Machine-learning estimates for materials that may not exist (not simulated directly):

Within ML-HSEsol, the magnesium indium copper chloride Mg6In2CuCl (Fm-3m) is found to have an estimated band gap Eg of 0.0 eV.